ML estimates for known or invented materials (not simulated directly).

Compound	Symmetry	Method	Estimated band gap [eV]
Ag$_2$Tl$_6$CsPS$_7$	P6$_3$, #173	ML-HSE06	1.9